Machine-learning estimates, not calculations

Within surrogate r2SCAN+rVV10, a film of NdCd(100) on dihafnium silicide (211) is found to have a work of separation of 2.63 J/m². a film of Pd7Se2(10-1) on V3Ge(100) was studied in surrogate r2SCAN+rVV10, where its work of separation equals 4.05 J/m². P-6m2 WN(0001) on Imma BaAg2(112) was studied in surrogate r2SCAN+rVV10, where its work of separation equals 2.75 J/m². Within surrogate r2SCAN+rVV10, a film of PrMg2(110) on dysprosium oxide (110) (remark: this method failed a lab check: work of separation) is found to have a work of separation of 1.7 J/m².